ML-r2SCAN with HSE06 band edges predicts that the Be/3C-SiC(100) metal-semiconductor junction (remark: this method failed a lab check) has an electron barrier of 0.18 eV. ML-r2SCAN with HSE06 band edges gives the Sc/GaN(000-1) metal-semiconductor junction (remark: this method failed a lab check) an electron barrier of 0.28 eV.